Task: estimate the ML-r²SCAN with hybrid band edges result for the a-Ga$_{0.7}$Ti$_{0.3}$O$_{1.65}$/Ge interface (remark: a learned potential made the glass; this method failed a lab check).
Answer: electron barrier 1.30 eV

Task: estimate the ML-r²SCAN with hybrid band edges result for the a-In$_{0.6}$Al$_{0.4}$O$_{1.5}$/4H-SiC interface (remark: a learned potential made the glass; this method failed a lab check).
Answer: electron barrier -1.64 eV

Task: estimate the ML-r²SCAN with hybrid band edges result for the a-La$_{0.8}$Hg$_{0.2}$O$_{1.4}$/4H-SiC interface (remark: a learned potential made the glass; this method failed a lab check).
Answer: electron barrier -0.52 eV

Task: estimate the ML-r²SCAN with hybrid band edges result for the a-Ga$_{0.7}$Ba$_{0.3}$O$_{1.35}$/GaN interface (remark: a learned potential made the glass; this method failed a lab check).
Answer: electron barrier 0.94 eV

Q: What does ML-r²SCAN with hybrid band edges give for the a-Sr$_{0.6}$Ti$_{0.4}$O$_{1.4}$/SiGe interface (remark: a learned potential made the glass; this method failed a lab check)?
A: The electron barrier is 1.81 eV.

Task: estimate the ML-r²SCAN with hybrid band edges result for the a-Ge$_{0.6}$Ti$_{0.4}$O$_{1.22}$N$_{0.52}$/4H-SiC interface (remark: a learned potential made the glass; this method failed a lab check).
Answer: electron barrier -0.07 eV

Q: What does ML-r²SCAN with hybrid band edges give for the a-Mg$_{0.8}$Zr$_{0.2}$O$_{1.2}$/Si interface (remark: a learned potential made the glass; this method failed a lab check)?
A: The electron barrier is 1.57 eV.

Task: estimate the ML-r²SCAN with hybrid band edges result for the a-Al$_{0.9}$Y$_{0.1}$O$_{1.5}$/4H-SiC interface (remark: a learned potential made the glass; this method failed a lab check).
Answer: electron barrier 0.93 eV

Task: estimate the ML-r²SCAN with hybrid band edges result for the a-Hf$_{0.9}$Zn$_{0.1}$O$_{1.9}$/Si interface (remark: a learned potential made the glass; this method failed a lab check).
Answer: electron barrier 1.47 eV

Task: estimate the ML-r²SCAN with hybrid band edges result for the a-Si$_{0.8}$Hf$_{0.2}$O$_{1.45}$N$_{0.36}$/4H-SiC interface (remark: a learned potential made the glass; this method failed a lab check).
Answer: electron barrier 2.14 eV

Task: estimate the ML-r²SCAN with hybrid band edges result for the a-Ga$_{0.7}$Al$_{0.3}$O$_{1.09}$N$_{0.27}$/GaN interface (remark: a learned potential made the glass; this method failed a lab check).
Answer: electron barrier 0.68 eV

Task: estimate the ML-r²SCAN with hybrid band edges result for the a-BeO$_{0.61}$N$_{0.26}$/GaN interface (remark: a learned potential made the glass; this method failed a lab check).
Answer: electron barrier 2.68 eV

Task: estimate the ML-r²SCAN with hybrid band edges result for the a-Ba$_2$Ta$_2$O$_7$/SiGe interface (remark: a learned potential made the glass; this method failed a lab check).
Answer: electron barrier 1.88 eV

Task: estimate the ML-r²SCAN with hybrid band edges result for the a-MgHfO$_3$/single-layer MoSe$_2$ interface (remark: a learned potential made the glass; this method failed a lab check).
Answer: electron barrier 2.55 eV

Task: estimate the ML-r²SCAN with hybrid band edges result for the a-B$_{0.9}$P$_{0.1}$O$_{1.6}$/GaN interface (remark: a learned potential made the glass; this method failed a lab check).
Answer: electron barrier 4.77 eV

Task: estimate the ML-r²SCAN with hybrid band edges result for amorphous Ti0.9Ta0.1O1.76N0.2 on Ge (remark: a learned potential made the glass; this method failed a lab check).
Answer: electron barrier 0.97 eV

Q: What does ML-r²SCAN with hybrid band edges give for the a-AlN/single-layer MoSe$_2$ interface (remark: a learned potential made the glass; this method failed a lab check)?
A: The electron barrier is 1.19 eV.

Task: estimate the ML-r²SCAN with hybrid band edges result for the a-CdZrO$_3$/GaN interface (remark: a learned potential made the glass; this method failed a lab check).
Answer: electron barrier -0.05 eV

Task: estimate the ML-r²SCAN with hybrid band edges result for the a-Ga$_{0.9}$Hf$_{0.1}$O$_{1.13}$N$_{0.28}$/single-layer MoS$_2$ interface (remark: a learned potential made the glass; this method failed a lab check).
Answer: electron barrier 0.43 eV

Q: What does ML-r²SCAN with hybrid band edges give for amorphous Ga0.8Si0.2O1.16N0.29 on SiGe3 (remark: a learned potential made the glass; this method failed a lab check)?
A: The electron barrier is 0.47 eV.

Q: What does ML-r²SCAN with hybrid band edges give for amorphous P0.5Si0.5O1.64N0.41 on 4H-SiC (remark: a learned potential made the glass; this method failed a lab check)?
A: The electron barrier is 3.65 eV.

Task: estimate the ML-r²SCAN with hybrid band edges result for the a-BTmO$_3$/4H-SiC interface (remark: a learned potential made the glass; this method failed a lab check; 4f levels left out).
Answer: electron barrier 1.42 eV

Q: What does ML-r²SCAN with hybrid band edges give for the a-Ta$_{0.7}$Ga$_{0.3}$O$_{2.2}$/single-layer MoTe$_2$ interface (remark: a learned potential made the glass; this method failed a lab check)?
A: The electron barrier is 0.71 eV.

Q: What does ML-r²SCAN with hybrid band edges give for the a-Zr$_2$Ta$_2$O$_9$/SiGe$_3$ interface (remark: a learned potential made the glass; this method failed a lab check)?
A: The electron barrier is 1.51 eV.

Task: estimate the ML-r²SCAN with hybrid band edges result for the a-Tm$_2$O$_3$/GaAs interface (remark: a learned potential made the glass; this method failed a lab check; 4f levels left out).
Answer: electron barrier 1.83 eV

Task: estimate the ML-r²SCAN with hybrid band edges result for the a-Ta$_2$Lu$_2$O$_7$/Ge interface (remark: a learned potential made the glass; this method failed a lab check).
Answer: electron barrier 2.39 eV

Q: What does ML-r²SCAN with hybrid band edges, after melting in r²SCAN give for the a-Hf$_{0.8}$Mg$_{0.2}$O$_{1.8}$/Ge interface (remark: this method failed a lab check)?
A: The electron barrier is 2.80 eV.

Task: estimate the ML-r²SCAN with hybrid band edges result for amorphous Al0.7Zr0.3O1.2N0.3 on GaN (remark: a learned potential made the glass; this method failed a lab check).
Answer: electron barrier 1.70 eV

Task: estimate the ML-r²SCAN with hybrid band edges result for amorphous Si1O1.22N0.52 on Si (remark: a learned potential made the glass; this method failed a lab check).
Answer: electron barrier 2.57 eV

Q: What does ML-r²SCAN with hybrid band edges give for the a-BO$_{1.29}$N$_{0.14}$/InP interface (remark: a learned potential made the glass; this method failed a lab check)?
A: The electron barrier is 4.86 eV.

Q: What does ML-r²SCAN with hybrid band edges give for the a-Si$_{0.7}$Zr$_{0.3}$O$_{1.45}$N$_{0.36}$/GaN interface (remark: a learned potential made the glass; this method failed a lab check)?
A: The electron barrier is 2.55 eV.

Task: estimate the ML-r²SCAN with hybrid band edges result for the a-La$_{0.6}$Sr$_{0.4}$O$_{1.3}$/GaN interface (remark: a learned potential made the glass; this method failed a lab check).
Answer: electron barrier 1.43 eV